Cs₂KNaF₆ in Fm3̄m, no. 225 by ML-r2SCAN → mdh* 18 m0
Rb₂LiYbCl₆ in Fm3̄m, no. 225 by ML-r2SCAN+rVV10 → mdh* 6 m0